These calculated values have been blurred a little, so none is exact.

Q: What is the approximate r²SCAN energy relative to the main interface site (in place of Si, in the second atomic layer of Si) for As in place of Ge or Si at the interface of Si0.75Ge0.25 on Si(001) (1.69×10¹⁴ per cm²) (remark: the alloy is an ordered stand-in)? A: 0.1 eV.
Modelling aluminum on the silicon site complexed with magnesium on the silicon site in beta-Si$_{3}$N$_{4}$ with approximate r²SCAN, one finds that the transition level above valence band (-2/-3) is 1.9 eV.
The approximate r²SCAN value of the metastable transition level above valence band (-1/-2) for fluorine on the oxygen site complexed with fluorine on the oxygen site in α-Al$_{2}$O$_{3}$ (R-3c) is about 7.4 eV.
For an arsenic-on-gallium antisite defect complexed with silicon on the gallium site in GaAs, the binding energy (positive if they attract) (Fermi level at mid-gap) at the approximate HSE level of theory is about -0.2 eV.
Modelling sample 1 of the contact of amorphous Ti$_{0.50}$Ge$_{0.50}$ on germanium with Ge replaced by B at plane 3, site 2 (4 Ge neighbours) with approximate HSE06 (Ansatz, unrelaxed, k points: 2), one finds that the segregation energy from the bulk is about -0.01 eV.
If you need the shift of the electron barrier for Se for Si in plane 5 (site 2, with 1 Ge and 3 Si as neighbours) at a contact of amorphous Ti0.50(Si,Ge)0.50 on Si0.5Ge0.5, sample 13, approximate HSE06+SOC gives about -0.7 eV.
Turning to nitrogen on the carbon site complexed with oxygen on the carbon site in 3C-SiC, the approximate HSE binding energy (positive if they attract) (between neutral defects) amounts to about -0.4 eV.
Approximate r2SCAN with HSE06 band edges puts the electron barrier for TaSi2 on Si(001), with segregated Au (remark: this method failed its lab check) at 0.4 eV.
The segregation energy from the bulk obtained with approximate r2SCAN (Ansatz, on VASP's structure) for B for Si in plane 4 (site 2, with 4 Si as neighbours) at a contact of amorphous Ti0.50Si0.50 on Si, sample 10 is -0.4 eV.
The approximate r2SCAN+rVV10 prediction for the unrelaxed work of separation of the Ru (10-10)–MoS$_{2}$ monolayer interface is 1.6 J/m².
Turning to the nitrogen–vacancy pair moving on the oxygen sublattice in bixbyite Y$_{2}$O$_{3}$ (charge state -1) (remark: At the highest saddle the closed shell isn't the lowest electronic state), the approximate r²SCAN top of the highest hop in which the guest moves amounts to about 2.06 eV.
Property: valence offset (film less substrate); system: the BaAgSb (10-12) (P6$_{3}$/mmc)/Nb$_{2}$O$_{5}$ (001) (C2/c) heterojunction; approximate r2SCAN+rVV10 with HSE06 band edges value: 4.6 eV.
At the approximate HSE level, the binding energy (positive if they attract) (between neutral defects) for magnesium on the indium site complexed with an oxygen-site vacancy in bixbyite In$_{2}$O$_{3}$ (Ia-3) is 2.79 eV.
For reference, the approximate HSE metastable transition level below conduction band (+1/0) for an interstitial potassium atom in alpha-quartz SiO$_{2}$ (P3$_{2}$21) is about 0.28 eV.
